# Properties predicted by machine learning (not calculations)

We ran ML-r²SCAN+D3 on amorphous Ge34Si4S62 (remark: a learned potential made the glass) and found that its formation energy is -0.3 eV/atom.